ML-r2SCAN gives Ag2CdGeTe4 (No. 82) an ε_inf of 11.7. ML-HSE06 gives LiAl3ON3H (No. 12) an ε_inf of 3.27. ML-r2SCAN and r2SCAN+rVV10 gives Be2SnSiAs4 (No. 82) an ε_inf of 10.7. ML-HSE06 predicts that Cs2SnB3Se4 (No. 63) has an ε_inf of 4.57. ML-HSE06 gives SrThBr6 (No. 51) an ε_inf of 4.04. ML-r2SCAN predicts that BaZnSb2O5 (P21/c) has an electronic contribution to the dielectric constant from r2SCAN of 4.04. ML-r2SCAN gives Mg2CaCdS4 (No. 121) an ε_inf of 4.10. ML-HSE06 gives PtGe2Se4 (No. 82) an ε_inf of 10.0. ML-r2SCAN and HSE06 predicts that Cu4S(AsS4)2 (No. 2) has an ε_inf of 6.77. ML-r2SCAN gives TcSi24O47 (No. 1) an ε_inf of 2.52. ML-r2SCAN+U and HSE06 predicts that Tb2ZrMnGePtO10 (P-3) has an ε_inf of 4.66. ML-r2SCAN predicts that YSbSe3 (R3m) has an electronic contribution to the dielectric constant from r2SCAN of 11.3. ML-r2SCAN+U and HSE06 predicts that Zr8Fe7SnO25 (No. 2) has an ε_inf of 4.61. ML-r2SCAN+U+rVV10 and HSE06 gives Cr2BrCl3 (No. 6) an ε_inf of 3.43. ML-r2SCAN gives KTlI4 (No. 19) an electronic contribution to the dielectric constant from r2SCAN of 4.61. ML-HSE06 predicts that Sr3B2MoO9 (No. 164) has an ε_inf of 3.72. ML-r2SCAN predicts that ZnBe3O4 (P-43m) has an electronic contribution to the dielectric constant from r2SCAN of 3.23. ML-HSE06 gives BaMnTeO6 (No. 163) an ε_inf of 3.80. ML-HSE06 gives Cs2Ge(IO3)6 (No. 148) an ε_inf of 3.52. ML-r2SCAN gives Sr2Ag2ZrS5 (No. 12) an ε_inf of 7.17. ML-HSE06 predicts that Na6Ca6AlGaAs8 (No. 186) has an ε_inf of 7.13. ML-HSEsol predicts that Mg2Hg2SSe3 (C2) has an ε_inf of 5.92. ML-r2SCAN+U and HSE06 gives Pu2SiGe3O12 (No. 15) an ε_inf of 3.72. ML-r2SCAN+U and HSE06 predicts that huntite (CaMg3(CO3)4) has an ε_inf of 2.59.